Machine-learning estimates, not calculations

m-HfO2, defect pair of Ca replacing Hf and Mn replacing Hf
functional: estimated HSE
remark: shallow levels aren't counted
(2+/1+) level relative to the valence band maximum: 0.39 eV